- Sc3Mo–amorphous Al2O3 interface, with 7 O/nm² at the interface: ML-r²SCAN (remark: a learned potential made the glass; this method failed a lab check) effective work function 3.16 eV
- Ca2MgRh4Ga3 (P-3, #147): ML-r²SCAN shear modulus 31.1 GPa
- Mg2HfO4 (I-4, #82): ML-r²SCAN bulk modulus 129 GPa
- glassy Al-La-Hf-O (cation ratio Al:La:Hf = 52:26:22): ML-r2SCAN+rVV10 (remark: a learned potential made the glass) density 5.65 g/cm³
- glassy (Al0.94Sc0.06)2O3: ML-r2SCAN+rVV10 (remark: a learned potential made the glass) Young's modulus 159 GPa
- ZnAlSbTe (Cc): ML-r2SCAN+rVV10 mean electron effective mass 0.248 m_e
- PdAg6Au5 (Immm, #71): ML-r²SCAN shear modulus 32.2 GPa
- CsFeTi2O6 (Immm, #71), neutral oxygen vacancy, oxygen chemical potential at its upper limit: ML-r2SCAN+U formation energy 4.25 eV
- CdxMg1−xTe (x = 0.5)/CdTe heterojunction, (001) orientation, at the in-plane lattice constant of ZnTe: ML-HSE06 with spin–orbit coupling (remark: this method failed a lab check) hole barrier from the first layer into the second -0.38 eV
- SrLa7 (Immm, #71), (110) facet: ML-r²SCAN work function 2.79 eV
- Mo2Cd (P63/mmc): ML-r²SCAN phonon-limited resistivity at 300 K 28.9 μΩ cm
- Nb2Co3Ni3 (Cmcm, #63), interchange of one Co atom and one Nb atom, charge: 0: ML-r²SCAN energy to exchange two nearby atoms 0.92 eV
- V3As6Se8S4 (P2/m, #10), (001) facet: ML-r2SCAN+rVV10 surface energy 0.18 J/m2
- Sr3UN4 (I4/mmm, #139), (100) facet: ML-r²SCAN ionization energy 2.56 eV
- cubic CaF2(110) deposited on orthorhombic ZrGe2(010): ML-r2SCAN+rVV10 (remark: this method failed a lab check) work of separation 1.10 J/m²
- MoZr on amorphous HfO2 with 7 O/nm² between them: ML-r²SCAN (remark: a learned potential made the glass; this method failed a lab check) effective work function 3.64 eV
- SrBi2S4 (Pnma), Cl on S's site: ML-r2SCAN with HSE06 band edges (remark: further charges may be stable) transition level above valence band (+1/0) 1.96 eV
- AlTc9Sn2Mo4W2 (P4/mmm, #123): ML-r²SCAN plasma frequency 4.00 eV
- Re(0001)/TeO2(101): ML-r2SCAN+rVV10 (remark: this method failed a lab check) work of separation 1.72 J/m²
- Re(10-10)–ML HfS2 interface: ML-r2SCAN+rVV10 with HSE06 band edges (remark: this method failed a lab check) electron barrier 0.55 eV
- Cs5Yb3Sb2O10 (P1): ML-HSE06, on the structure from r2SCAN+U electronic permittivity 3.34
- AgCoSiS4 (Imma, #74): ML-r²SCAN mean electron effective mass 0.63 m_e
- RbTlPuF6 (I4/m, #87): ML-r2SCAN+U predicted band gap 1.97 eV
- CuMnTiS4 (Imma): ML-r²SCAN plasma frequency 1.73 eV